Surrogate-model predictions

WSi₂(110) covered by Re(0001); ML-predicted r2SCAN+rVV10 (remark: this method has passed no lab check, and failed one on pairs that react); work of separation: 4.78 J/m²
MgBe₂N₂(0001) (P3̄m1)/La₂O₃(0001) (P3̄m1) junction; ML-predicted r2SCAN+rVV10; work of separation: 0.94 J/m²
CoSn(0001) (P6/mmm)/Ti₃Al(0001) (P6₃/mmc) junction; ML-predicted r2SCAN+rVV10; work of separation: 4.56 J/m²
Mo-terminated MoB₂(0001) covered by Ir(001); ML-predicted r2SCAN+rVV10 (remark: this method has passed no lab check, and failed one on pairs that react); work of separation: 6.56 J/m²